Estimated by a model fitted to DFT

Q: What does ML-estimated HSE give for Mn migration by the vacancy mechanism in HfO2 [P21/c] (monoclinic, on Hf's site, paired with a vacancy of Hf, charge -1)?
A: The migration barrier is 3 eV.

Q: What does ML-estimated HSE give for a nearest-neighbor N_Si–Li_i pair in 3C-carborundum [F-43m] (remark: shallow levels aren't counted)?
A: The E(+/0) - E_VBM is 1.84 eV.

Q: What does surrogate HSE give for Li on Al's site next to Zr on Al's site in α-Al2O3 [R-3c]?
A: The complex binding energy for n-type limit, E_F = E_c (isolated defects minus complex) is -0.41 eV.

Task: estimate the surrogate HSE result for a nearest-neighbor Ag_Si–Ga_Si pair in diamond cubic elemental silicon (remark: shallow levels aren't counted).
Answer: E_CBM - E(+/0) 1.02 eV

Q: What does ML-estimated HSE give for a nearest-neighbor Al_Zr–Fe_i pair in ordered Hf0.5Zr0.5O2 [Pc] (atomically ordered alloy)?
A: The complex binding energy for (Al_Zr–Fe_i)³⁺ from Al_Zr⁰ + Fe_i³⁺ (isolated defects minus complex) is 1.64 eV.

Task: estimate the estimated HSE result for a nearest-neighbor Mg_Si–Nb_Si pair in low quartz (silicon(IV) oxide).
Answer: complex binding energy for (Mg_Si–Nb_Si)⁰ from Mg_Si⁻ + Nb_Si⁺ (isolated defects minus complex) 1.81 eV

Task: estimate the surrogate HSE result for a nearest-neighbor Sc_Al–Zr_Al pair in wurtzite aluminium nitride [P63mc].
Answer: complex binding energy for neutral pair from neutral constituents (isolated defects minus complex) 0.35 eV

Q: What does ML-HSE give for a nearest-neighbor O_S–P_S pair in tungstenite (tungsten(IV) sulfide) [P63/mmc]?
A: The complex binding energy for (O_S–P_S)⁰ from O_S⁰ + P_S⁰ (isolated defects minus complex) is -0.02 eV.

Q: What does ML-HSE give for Cl on Se's site next to interstitial Na in zinc-blende ZnSe [F-43m] (remark: shallow levels aren't counted)?
A: The E_CBM - E(2+/0) is 0.15 eV.

Task: estimate the estimated HSE result for a nearest-neighbor Vac_Zn–N_i pair in wurtzite zinc monoxide [P63mc].
Answer: complex binding energy for p-type limit, E_F = E_v (isolated defects minus complex) 3.25 eV

Q: What does ML-estimated HSE give for S on N's site next to Zr on Ga's site in wurtzite GaN [P63mc]?
A: The complex binding energy for (S_N–Zr_Ga)²⁺ from S_N⁺ + Zr_Ga⁺ (isolated defects minus complex) is -0.73 eV.

Q: What does estimated r²SCAN give for S_i diffusion in yttrium oxide fluoride (YOF) [R-3m] (rhombohedral, net charge 0)?
A: The migration barrier is 1.05 eV.